monoclinic TaCuSrS₄ [P2₁/m, no. 11], (101)-oriented surface / ML-r²SCAN / specific surface energy 0.2 J/m^2
Bi(0001) on CaO(001) (rock salt structure) / ML-r2SCAN+rVV10 (remark: this method failed a lab check) / reversible work per unit area to separate the interface into two free surfaces 0.3 J/m^2
Imma NiFe₂O₄(010) [spinel (110)] with a P6₃/mmc Cr₂AlC(101̄0) overlayer, coincidence cell 2 / ML-r2SCAN+rVV10 (remark: this method failed a lab check) / work per unit area to separate the interface into two free surfaces 2.1 J/m^2
Pt(111) on LaInO3(100) (orthorhombic perovskite structure) / ML-r2SCAN+rVV10 (remark: this method failed a lab check) / reversible work per unit area to separate the interface into two free surfaces 1.7 J/m^2
non-crystalline As₁₆Sb₇Te₇₇ / ML-r2SCAN+D3 (remark: a learned potential made the glass) / E_form 0.1 eV/atom
orthorhombic InTe [Cmc2₁, no. 36], (010)-oriented surface / ML-r2SCAN+D4 / ionization potential (IP) 5.2 eV
tetragonal AgCaF₄ [I4/mcm, no. 140] / ML-r2SCAN+U and HSE06 / low-frequency dielectric constant 7
hexagonal NbTaTe₂Se₂ [P6̄m2, no. 187] / ML-r²SCAN / ωp 1.5 eV
P-31m Ta2N(0001) on I4/mmm Bi2O2Te(112) / ML-r2SCAN+rVV10 (remark: this method failed a lab check) / work per unit area to separate the interface into two free surfaces 3.3 J/m^2
monoclinic Zn₂AuAg₃ [C2/m, no. 12] / ML-r²SCAN / bulk modulus B0 110 GPa
triclinic C₁₆H₁₂FNO₃ [P1̄, no. 2] / ML-r2SCAN+rVV10 / CBM effective mass 8 m_0
monoclinic W₄Pt₆Ni₂HfY₅ [Cm, no. 8] / ML-r²SCAN / estimated electronic band gap 0.0 eV